All results below come from a machine-learned surrogate that estimates what the named method would give; none is a calculation or measurement. Some random noise has been added.

ML-r2SCAN | Sc3Si5 (AlB2 type with ordered vacancies) on SiGe(110) with a single Al interstitial at the interface (remark: an idealized interface) | interfacial segregation energy (energy at the preferred interface site, taking the semiconductor interior as zero) | -2.6 eV
The table lists the ML-r2SCAN interfacial segregation energy (energy at the preferred interface site, taking the semiconductor interior as zero) for an interstitial Co atom at the interface of YGe on Si(110) (remark: an idealized interface) as -2.5 eV.
Our ML-r2SCAN estimate of the segregation energy per atom (most stable interface position minus a position inside the semiconductor) for the Ru interstitial where alpha-FeSi2 meets Ge(001) (remark: an idealized interface) is -3.4 eV.
The entry for interstitial Zr at an interface site in the V3Ge/Si(110) stack (remark: an idealized interface) records the ML-r2SCAN best-site segregation energy as -2.6 eV.
For one Se atom in place of a host Ge atom at the interface of Ge(110) with an overlayer of Lu3Si5 (AlB2 type with ordered vacancies) (remark: an idealized interface), the ML-r2SCAN energy of segregation (dopant at the optimal interface site minus dopant in the semiconductor) is -2.0 eV.
